Zr₂N₂Se in No. 194, Nb-on-Zr substitution by ML-HSE06 (remark: further charges may be stable) -> transition level ε(+/0) measured from the VBM 1.2 eV
β-Ga₁.₇₅Al₀.₂₅O₃–β-Ga₂O₃ heterointerface, coherently strained to (−201)-oriented β-Al₁.₅Ga₀.₅O₃ by an ML model of a dielectric-dependent hybrid + spin-orbit coupling (remark: this method failed a lab check) -> valence band discontinuity ΔE_v (positive if higher in the first layer) 0.0 eV